At the ML-HSE06 + spin-orbit coupling level, Ge0.96875Sn0.03125/Si0.8125Ge0.1875 on Si(001) (remark: this method failed a lab check) shows a conduction-band edge of Si0.8125Ge0.1875 above that of Ge0.96875Sn0.03125 of -0.31 eV.
At the ML-r2SCAN+rVV10 level, amorphous AlInOx (Al:In = 59:41) (remark: a learned potential made the glass) shows a mass density (ρ) of 4.83 g/cm³.